Compound & Space group & Method & Remark & Result \\
\hline
titanium silicide (TiSi$_{3}$) & P6$_{3}$/mmc & ML-r²SCAN & - & estimated band gap 0.00 eV \\
junction between PbSnO$_{3}$ and Sr$_{0.5}$Ca$_{0.5}$Zr$_{0.75}$Ti$_{0.25}$O$_{3}$ grown on BaZr$_{0.5}$Sn$_{0.5}$O$_{3}$(001) & - & an ML model of a dielectric-dependent hybrid+SOC & this method failed a lab check & hole barrier from the first layer into the second 0.69 eV \\